# Neural-network predictions for real and hypothetical materials (not simulated directly)

ML-r²SCAN predicts that melt-quenched amorphous CoTaNb (atomic ratio Co:Ta:Nb = 46:28:26) (remark: a learned potential made the glass) has a formation energy of 0.06 eV/atom.
ML-r²SCAN+rVV10 predicts that In7FeP8 [F-43m] (remark: without LO-TO splitting) has a top optical phonon of 350 cm-1.
ML-HSE06 predicts that NiSi2Sb [P21/m] has an estimated band gap of 0.00 eV.
ML-r²SCAN predicts that Mg3Ir(CN)3 [P6_3/m] (remark: without LO-TO splitting) has a top optical phonon of 2006 cm-1.
ML-r²SCAN with HSE06's shift gives amorphous La56Si41Y3 oxynitride with 37% N (remark: a learned potential made the glass; this method failed a lab check) an estimated Tauc gap of 3.82 eV.
ML-r²SCAN and r²SCAN+rVV10 gives Ra2TeS [Amm2] a static permittivity of 12.3.
ML-DD-RSH-CAM predicts that a native Zn interstitial (Zn(i)) in MgZnTe2 [I-42d] (remark: further charges may be stable) has a transition level above valence band (0/-1) of 2.75 eV.
ML-r²SCAN predicts that Er4B4Br3ClO10 [P2_1] has a bulk modulus of 72 GPa.